{"formula": "VSi2 deposited on GaAs (100)", "xc": "ML-DFT-r2SCAN", "specific interfacial energy [J m⁻²]": 1.71}
{"formula": "YNi3 deposited on InP (100)", "xc": "ML-DFT-r2SCAN", "specific interfacial energy [J m⁻²]": -0.81}
{"formula": "Ti2N deposited on AlGaSb2 (110)", "xc": "ML-DFT-r2SCAN", "specific interfacial energy [J m⁻²]": 1.12}
{"formula": "YB12 deposited on ZnTe (001)", "xc": "ML-DFT-r2SCAN", "specific interfacial energy [J m⁻²]": 1.58}